amorphous Si₀.₈₁Nb₀.₁₉O₂.₀₉₅ / an ML model of a learned potential / specific mass 2.58 g cm⁻³
KCaP (#129), (001) surface plane / ML-r2SCAN+rVV10 / E_surf 0.31 J m⁻²
Cd₄Be₃Si₃O₁₃ (#218), (110) surface plane / ML-r2SCAN / VBM depth below vacuum 6.79 eV
Hf₃Ni₂Zn₃ (#189) / ML-r2SCAN / bulk modulus B 131 GPa
Cs₂LiAlF₆ (#225) / ML-r2SCAN / mh* 7.7 m0
Mg (#229), single titanium impurity atom / ML-r2SCAN / heat of solution with respect to the pure elemental solute 0.82 eV
ZnIrF6 (R-3), Ir and Zn on each other's sites, charge: 0 / ML-r2SCAN / close anti-site pair energy 1.74 eV
Mg₄Al₁₃Ga₁₆Fe₃Au₂ (#123) / ML-r2SCAN / shear modulus 43.9 GPa
Y₂ScNi₉ (#166) / ML-r2SCAN / enthalpy of formation -0.34 eV per atom
amorphous Al₂₅As₂₈Se₂₂Te₂₅ / ML-r2SCAN+rVV10 (remark: a learned potential made the glass) / gravimetric density 4.55 g cm⁻³
Ca₈Rh₂Au₃ (#65) / ML-r2SCAN / Drude plasma energy ħΩ_p 2.59 eV
Cd₃NiRu₄O₁₆ (#88) / ML-r2SCAN / shear modulus 31.0 GPa
Pm-3m SrZrO3(110) on Fd-3m La2Hf2O7(110) / ML-r2SCAN+rVV10 (remark: this method failed a lab check) / ideal work of separation (W_sep) 1.23 J m⁻²
Ti₈CoSb₂ (#12), neutral cobalt vacancy, Co-rich growth conditions / ML-r2SCAN / E_f 2.02 eV
Li₁₂I₄Br₂O₃ (#71), at T = 300 K / ML-r2SCAN / isotope-pure lattice thermal conductivity (LTC) 1.22 W m-1 K-1
Fm-3m Au(100) on Fm-3m CaO(100) / ML-r2SCAN+rVV10 with HSE06 band edges (remark: this method failed a lab check) / electron Schottky barrier 3.36 eV
InSbS4 (C2/m) / ML-HSE06 / electronic part of the relative permittivity (εel) 6.97
Pm-3m ScPt3(100) on P63/mmc Tc(0001) / ML-r2SCAN+rVV10 (remark: this method failed a lab check) / ideal work of separation (W_sep) 4.85 J m⁻²
PbGe₀.₅Zr₀.₅O₃/BaTi₀.₇₅Zr₀.₂₅O₃ on LSAT(001) / an ML model of a dielectric-dependent hybrid with spin–orbit coupling (remark: this method failed a lab check) / valence band offset (PbZr₀.₅Ge₀.₅O₃ relative to BaZr₀.₂₅Ti₀.₇₅O₃) 0.96 eV
pyroxene-type BiGaO₃(001) covered by cubic LiBr(100) / ML-r2SCAN+rVV10 with HSE06 band edges / valence band offset (LiBr relative to BiGaO₃) 0.14 eV
cubic ZnGa₂O₄(100) covered by monoclinic ZnAs₂(100) / ML-r2SCAN+rVV10 with HSE06 band edges / valence band offset (ZnAs₂ relative to ZnGa₂O₄) 3.58 eV
GeV₂Se₂O₆F₆ (#148) / ML-r2SCAN+rVV10 / bulk modulus B 37.5 GPa
cubic VN(100) contact on cubic Sc₂O₃(100) / ML-r2SCAN+rVV10 with HSE06 band edges (remark: this method failed a lab check) / electron Schottky barrier 1.89 eV
Cs₆K₃GaSb₄ (#194) / ML-HSE06 / estimated bandgap 1.27 eV